Surrogate-model predictions

{"formula": "LaMg2 (110) grown on Ca2PI (10-14)", "xc": "ML-estimated r2SCAN+rVV10", "remark": "this method failed a lab check: work of separation", "work of separation [J m⁻²]": 0.8}
{"formula": "Pt2Si (100) grown on BaZnOS (010)", "xc": "ML-estimated r2SCAN+rVV10", "remark": "this method failed a lab check: work of separation", "work of separation [J m⁻²]": 1.2}
{"formula": "TiH2 (101) grown on InSe (0001) [P6_3/mmc]", "xc": "ML-estimated r2SCAN+rVV10", "remark": "this method failed a lab check: work of separation", "work of separation [J m⁻²]": 0.3}
{"formula": "SrSe (100) grown on ZnAl2O4 (100)", "xc": "ML-estimated r2SCAN+rVV10", "work of separation [J m⁻²]": 1.2}
{"formula": "TiN (100) grown on Sc2O2S (0001)", "xc": "ML-estimated r2SCAN+rVV10", "remark": "this method failed a lab check: work of separation", "work of separation [J m⁻²]": 1.4}
{"formula": "Fm-3m Rh2P(100) on C2/m Pt3Si(110)", "xc": "ML-estimated r2SCAN+rVV10", "work of separation [J m⁻²]": 4.1}
{"formula": "I4/mmm NbGa3(001) on Fd-3m HfMo2(100)", "xc": "ML-estimated r2SCAN+rVV10", "work of separation [J m⁻²]": 4.3}
{"formula": "V5Si3 (110) grown on PbCl2 (100)", "xc": "ML-estimated r2SCAN+rVV10", "remark": "this method failed a lab check: work of separation", "work of separation [J m⁻²]": 1.8}
{"formula": "Au (100) grown on TbHg (110)", "xc": "ML-estimated r2SCAN+rVV10", "work of separation [J m⁻²]": 2.8}
{"formula": "Mo(110) on N-ended TaN(11−21) (ε-TaN structure)", "xc": "ML-estimated r2SCAN+rVV10", "remark": "this method has passed no lab check, and failed one on pairs that react", "work of separation [J m⁻²]": 3.8}
{"formula": "Pd (100) grown on AgAlTe2 (110)", "xc": "ML-estimated r2SCAN+rVV10", "remark": "this method failed a lab check: work of separation", "work of separation [J m⁻²]": 2.2}
{"formula": "Fdd2 PdF4(100) on P63/mmc AgCoO2(0001)", "xc": "ML-estimated r2SCAN+rVV10", "work of separation [J m⁻²]": 2.6}
{"formula": "Fm-3m Rb2PtCl6(100) on Ibam Ba2ZnSb2(010)", "xc": "ML-estimated r2SCAN+rVV10", "work of separation [J m⁻²]": 0.5}
{"formula": "Zn (0001)/LaAlO3 (10−14)", "xc": "ML-estimated r2SCAN+rVV10", "remark": "this method failed a lab check: a work of adhesion's change between two substrates", "work of separation [J m⁻²]": 0.8}
{"formula": "CdSnP2 (100) grown on HfGeTe4 (010)", "xc": "ML-estimated r2SCAN+rVV10", "work of separation [J m⁻²]": 0.4}
{"formula": "VB2 (10-12) grown on HoS (100)", "xc": "ML-estimated r2SCAN+rVV10", "work of separation [J m⁻²]": 2.2}